Estimates from a network trained on simulations for real and hypothetical materials.

According to ML-r2SCAN + SOC, La2PBr3 (C2/m) has a linear spin-splitting coefficient of the conduction band of 0.0000 eV Å.